Surrogate-model predictions

compound  method  remark  result
CoAl(110) on MoB(112) (α-MoB structure)  surrogate r²SCAN+rVV10  this method has passed no lab check, and failed one on pairs that react  interface separation energy 3.98 J/m2
YCu5(0001) (P6/mmm) on top of Nb3B2(110) (P4/mbm)  surrogate r²SCAN+rVV10  -  work of separation per unit area 3.86 J/m2
YGa2(10-11) (P6/mmm) on top of HoTl(110) (Pm-3m)  surrogate r²SCAN+rVV10  -  work of separation per unit area 1.94 J/m2
LaCd(100) (Pm-3m) on top of MgGeP2(100) (I-42d)  surrogate r²SCAN+rVV10  this method failed a lab check: work of separation  work of separation per unit area 3.28 J/m2
TiW(100) (Fd-3m) [bcc (100)] on top of RbN3(001) (I4/mcm)  surrogate r²SCAN+rVV10  this method failed a lab check: work of separation  work of separation per unit area 1.82 J/m2
P63/mmc Tb(10-11) on P21/c NdSe2(100)  surrogate r²SCAN+rVV10  this method failed a lab check: work of separation  work of separation per unit area 2.08 J/m2
Cu2ZnGeSe4(001) (I-42m) on top of BaWO4(001) (I41/a)  surrogate r²SCAN+rVV10  -  work of separation per unit area 0.56 J/m2
SmRh(100) (Pm-3m) on top of CoAl(111) (Pm-3m)  surrogate r²SCAN+rVV10  -  work of separation per unit area 4.69 J/m2
Ta(110) (Im-3m) on top of GaN(110) (F-43m)  surrogate r²SCAN+rVV10  this method failed a lab check: work of separation  work of separation per unit area 3.87 J/m2
Pm-3m LaZn(110) on Pnma CaSc2O4(100)  surrogate r²SCAN+rVV10  this method failed a lab check: work of separation  work of separation per unit area 1.29 J/m2
Fm-3m ScAs(100) on P63/mmc CuS(0001)  surrogate r²SCAN+rVV10  -  work of separation per unit area 1.11 J/m2
P4/mmm FePt(101) on Pnnm PtGe2(110)  surrogate r²SCAN+rVV10  -  work of separation per unit area 2.37 J/m2